Estimated by a model fitted to DFT

With ML-estimated HSE06, we obtain for a complex of carbon-site chlorine and carbon-site gallium (ClC–GaC) in 4H-SiC a binding energy (positive if they attract) (Cl_C(+1) + Ga_C(-1) → Cl_C–Ga_C(0)) of 0.81 eV.
Calculations on a complex of a nitrogen vacancy defect and an oxygen interstitial defect (Vac(N)–O(i)) in beta-Si3N4 with surrogate HSE06 yield a binding energy (positive if they attract) (v_N(+1) + O_i(0) → v_N–O_i(+1)) of 2.93 eV.
Calculations on C on O's site next to Na on Al's site in θ-Al2O3 in C2/m with surrogate HSE06 yield a binding energy (positive if they attract) (C_O(+2) + Na_Al(-2) → C_O–Na_Al(0)) of 3.55 eV.
Calculations on a complex of phosphorus-site tellurium and a fluorine interstitial defect (Te(P)–F(i)) in zincblende GaP in No. 216 with ML-estimated HSE06 yield a binding energy (positive if they attract) (Fermi level at the conduction band's bottom) of 0.55 eV.
With ML-predicted HSE06, we obtain for a complex of silicon-site lithium and a nitrogen interstitial defect (Li(Si)–N(i)) in α-quartz SiO2 a binding energy (positive if they attract) (between neutral defects) of 4.76 eV.
With surrogate HSE06, we obtain for a complex of arsenic-site nitrogen and boron-site strontium (NAs–SrB) in zincblende BAs a binding energy (positive if they attract) (N_As(0) + Sr_B(0) → N_As–Sr_B(0)) of 1.82 eV.
With estimated HSE06, we obtain for F on Ge's site next to Te on Ge's site in diamond-cubic Ge in Fd-3m a binding energy (positive if they attract) (between neutral defects) of 2.25 eV.
With estimated HSE06, we obtain for a complex of oxygen-site tellurium and an oxygen interstitial (Te(O)–O(i)) in monoclinic HfO2 a binding energy (positive if they attract) (Te_O(+2) + O_i(0) → Te_O–O_i(+2)) of 3.03 eV.